Neural-network predictions for known or invented materials (not simulated directly).

We ran ML-r²SCAN on RbZn(SO₄)Cl (P2₁/c, monoclinic) and found that its bulk modulus B0 is 22.1 GPa.

We ran ML-HSE on V₃S₇F (Pmmn, orthorhombic) and found that its predicted bandgap is 0.23 eV.

We ran ML-r²SCAN on ErRu2GeC (Cmcm) and found that its ΔHf is -0.55 eV/atom.

We ran ML-HSE on antimony substituting for tin in In₂SnO₅ (Cmcm, orthorhombic) (remark: further charges may be stable) and found that its (1+/0) defect level above the top of the valence band is 2.92 eV.

We ran ML-r²SCAN on MnZr on top of a-HfSiO₄ (remark: a learned potential made the glass; this method failed a lab check) and found that its effective gate work function φm,eff is 3.87 eV.

We ran ML-r²SCAN on a (210)-oriented surface of Ag₆S (Pnma, orthorhombic) and found that its E_vac − EF is 4.50 eV.

When the cubic TiIr₃(100)/orthorhombic KNbO₃(100) contact is calculated with ML-r²SCAN+rVV10 with HSE06 band edges (remark: this method failed a lab check), the Schottky barrier height for electrons is -0.10 eV.

When fluorine substituting for oxygen in K₄UO₅ (I4/m, tetragonal) is calculated with ML-r²SCAN with HSE06 band edges (remark: further charges may be stable), the (0/1-) defect level above the top of the valence band is 4.09 eV.

We ran ML-r²SCAN on Si₀.₇La₀.₂₁Al₀.₀₉O₁.₈₅ glass (remark: a learned potential made the glass) and found that its predicted electronic gap counting tail states is 4.47 eV.

We ran ML-r²SCAN+rVV10 on Fe(110) bonded to rock salt-structured KBr(001) (remark: this method failed a lab check) and found that its ideal work of separation (W_sep) is 0.50 J m-2.

We ran ML-r²SCAN on a (100)-oriented surface of monoclinic Ba₂MgSi₂O₇ (from the bulk band edges) and found that its E_vac − E_VBM is 4.25 eV.

When NiIn₃O₆ (R3, rhombohedral) is calculated with ML-r²SCAN+U (remark: without LO-TO splitting), the highest optical phonon frequency at Γ is 606 cm-1.

When Ge₂₇Sb₃₈Te₃₅ glass is calculated with ML-r²SCAN+rVV10 (remark: a learned potential made the glass), the Young's modulus of elasticity is 29.9 GPa.

When Rh(111) bonded to TaN-terminated TaN(0001) (ε-TaN type) is calculated with ML-r²SCAN+rVV10 (remark: this method failed a lab check), the ideal work of separation (W_sep) is 2.88 J m-2.

When interstitial O in Sr2Sc2O5 (P1) is calculated with ML-HSE (remark: further charges may be stable), the (1+/0) defect level above the top of the valence band is 0.41 eV.

We ran ML-r²SCAN on the neutral rubidium vacancy in RbTlMo₂O₈ (P3̄m1, trigonal) (Rb-rich conditions) and found that its ΔEf is 6.24 eV.

When the neutral nitrogen vacancy in ScTi₂VN₂ (Amm2, orthorhombic) (N-rich conditions) is calculated with ML-r²SCAN, the ΔEf is 4.43 eV.

We ran ML-r²SCAN+rVV10 with HSE06 band edges on the fcc Ni(100)/tetragonal Pb₂ZrTiO₆(100) [perovskite (110)] contact (remark: this method failed a lab check) and found that its Schottky barrier height for electrons is 1.00 eV.

We ran ML-r²SCAN on crystalline Zr₃HfC₄ on top of a-Al₂O₃ (remark: a learned potential made the glass) and found that its work of separation with slabs frozen at the interface geometry is 1.55 J m-2.

We ran ML-r²SCAN on the (100) surface of RbPd4Sb12 (Im-3) and found that its surface energy is 0.44 J m-2.

When CaIn2 (P-3m1) is calculated with ML-r²SCAN+rVV10, the bulk modulus B0 is 43.7 GPa.

When the (102) surface of BiCu3Se4 (I-42m) is calculated with ML-r²SCAN, the hydrogen adsorption energy calculated with the r²SCAN functional is -0.30 eV.

When tetragonal YSi₂(103)/cubic Ta₃Al₂C(110) is calculated with ML-r²SCAN+rVV10 (remark: this method failed a lab check), the separation work is 2.92 J m-2.

We ran ML-r²SCAN on the (111) surface of V2FePtN (P4/mmm) and found that its E_vac − EF is 4.74 eV.

When the (110) surface of Mg3BeSe4 (P-43m) is calculated with ML-r²SCAN, the surface energy is 0.53 J m-2.

When CaInGa (P6₃mc, hexagonal) is calculated with ML-r²SCAN, the predicted bandgap is 0.00 eV.

We ran ML-HSE06+SOC on the interface of In₀.₆₈₇₅Ga₀.₃₁₂₅As with InAs₀.₅₆₂₅P₀.₄₃₇₅, pseudomorphic on GaAs(001) (remark: this method failed a lab check) and found that its conduction band step from In₀.₆₈₇₅Ga₀.₃₁₂₅As to InAs₀.₅₆₂₅P₀.₄₃₇₅ is 0.12 eV.

We ran ML-r²SCAN+rVV10 on Y₆Mn₁₀Sb₂Te₃S₁₇ (P2/m, monoclinic) and found that its rigidity modulus is 27.6 GPa.

We ran ML-r²SCAN+rVV10 on a bilayer of Ta₂AgS₄ (remark: this method failed a lab check) and found that its interfacial work of separation is 0.404 J m-2.

When NaTa₂N₅ (R3̄m, rhombohedral) is calculated with ML-r²SCAN, the bulk modulus B0 is 94 GPa.

When silver substituting for scandium in Y₂ScAlO₆ (P2₁/c, monoclinic) is calculated with ML-r²SCAN with HSE06 band edges (remark: further charges may be stable), the (1+/0) defect level above the top of the valence band is 1.40 eV.

When Te vacancy in Sr2Ga2Te5 (Pna21) is calculated with ML-r²SCAN+rVV10 with HSE06 band edges (remark: further charges may be stable), the (0/1-) defect level above the top of the valence band is 1.40 eV.